Estimates, from a fitted model

# ML-estimated atomic volume [Å³]; ML-estimated melting point [kelvins]; ML-estimated incompressibility [gigapascals]; ML-estimated highest Γ-point phonon frequency [cm-1]
Ba₃HoBi₃O₉ is 18.20, 1500, 60, 650
EuAg₁.₇₅As₁.₉P₀.₁ is 21.6, 1200, 57, 240
Mn₂SeCl₂O₃ is 17.74, 1000, 39.5, 720
Cl3BV2O8 is 16.04, 510, 18.0, 1400
K3V4AgO12 is 15.88, 910, 38.1, 990
TiBiNi is 18.45, 1400, 106, 250
LiMnB0.2La0.8O3 is 12.00, 1600, 112, 920
TaCl₃O is 23.4, 610, 19.6, 890
Pt₁₂Mg₃Si₄ is 14.92, 1600, 197, 400
NaZnCuF₆ (Fd3̄m, #227) is 12.13, 940, 58, 590
Sr₂PCl is 29.9, 1700, 35.6, 250
Rh₀.₉₅Ir₀.₀₅ is 13.79, 2100, 273, 240
Ag₄.₉₅Li₀.₀₅Pb₂O₆ is 15.12, 1000, 98, 550
TmC₂O₂ is 12.40, 1600, 92, 2100
AlAg₆Sb₃ is 20.4, 890, 68, 240
Sr₂OF₂ is 16.81, 2000, 77, 320
TeH₄C₆N₄O₄ is 11.60, 470, 14.0, 3600
SrLu₂Cd₃CuO₈ is 13.38, 1700, 130, 650
RbAlH4 is 17.65, 500, 10.1, 1800
TmNiSi is 16.37, 1800, 122, 340
TiH8Cs2F5 is 14.05, 480, 14.6, 2100
Ag₀.₉₈Pd₀.₀₂ is 16.99, 1200, 106, 180
NaH₆WO₆Cl is 11.47, 600, 25.5, 3000
NiLa₃O is 24.1, 1300, 66, 290